# A fitted model's guesses for materials that may not exist

## Hf6Si6Rh9S4N8(133) slab (space group Fmmm, orthorhombic)
ML-r2SCAN results
surface energy γ: 1.47 J m-2